Estimated by a model fitted to DFT

Compound	Symmetry	System	Method	Remark	Result
anatase TiO2	-	Nb on the Ti sublattice immediately neighbouring La at a site normally held by Ti	surrogate HSE06	shallow levels aren't counted	thermodynamic charge transition level (+2/+1) from the valence band 0.83 eV
wurtzite ZnO	P63mc	Ga_O substitutional defect and the Sn_Zn substitutional defect on neighbouring sites	ML-HSE06	-	binding energy (positive if they attract) (between neutral defects) 3.16 eV
cubic Y2O3	Ia-3	Zr on Y's site next to interstitial C	estimated HSE06	-	binding energy of the pair in charge state -2 0.8 eV
hexagonal La2O3	-	nearest-neighbour configuration of a single Ni interstitial and P occupying one O site	ML-HSE06	-	reaction energy gain for P_O(0) + Ni_i(+1) → P_O–Ni_i(+1) 0.93 eV
zinc-blende GaSb	-	interstitial Cr atom adjacent to a single Sb atom replacing Ga	ML-estimated HSE06	-	energy released by the reaction Sb_Ga(0) + Cr_i(0) → Sb_Ga–Cr_i(0) 0.62 eV
beta-Ga2O3	C2/m	W_Ga-O_i complex	ML-HSE06	-	complex binding energy, W_Ga(+3) + O_i(0) → W_Ga–O_i(+3) 0.22 eV
GaAs	F-43m	diffusing Hf interstitials carrying total charge 0, zinc-blende	estimated r2SCAN	-	kinetic barrier to long-range diffusion 1.63 eV
rutile SnO2	-	nearest-neighbor pair of an extra, interstitial Na atom and Si replacing a Sn atom	surrogate HSE06	shallow levels aren't counted	transition level above valence band (+2/+1) 0.15 eV
monoclinic ZrO2	P21/c	single Se atom replacing O with F at an interstitial site as its nearest neighbour	surrogate HSE06	shallow levels aren't counted	location of ε(+4/+3) above the valence band edge 0.38 eV
monoclinic HfO2	-	one Be atom in an interstitial position as a nearest neighbour of one Se atom in place of a host O atom	surrogate HSE06	-	binding energy (positive if they attract) (Fermi level at the conduction band's bottom) 0.62 eV
In0.5Ga0.5As, with In and Ga in alternate (001) planes (the real alloy is mostly random)	-	nearest-neighbor pair of a Mn atom occupying a Ga site and C in place of one As atom	ML-estimated HSE06	-	complex binding energy for total charge -1 0.03 eV
α-Al2O3	-	Lu substituting for Al adjacent to the C_Al substitutional defect	ML-estimated HSE06	shallow levels aren't counted	-4/-5 charge-state transition energy above the VBM 6.88 eV
beta-Si3N4	-	nearest-neighbor pair of a La atom occupying a Si site and a B_Si substitution	estimated HSE06	-	charge-conserving binding energy for B_Si(-1) + La_Si(0) → B_Si–La_Si(-1) 1.11 eV
wurtzite GaN	-	Sr_Ga-Zn_Ga complex	surrogate HSE06	shallow levels aren't counted	thermodynamic +1/0 level above the valence band 0.3 eV
GaP	F-43m	P-site As with an adjacent P vacancy, q = -1, zinc-blende	ML-predicted r2SCAN	-	migration energy 2.73 eV
SiC	F-43m	In_C bound to a nearest-neighbour C vacancy [0], 3C	ML-predicted HSE06	-	rate-limiting migration barrier 5.75 eV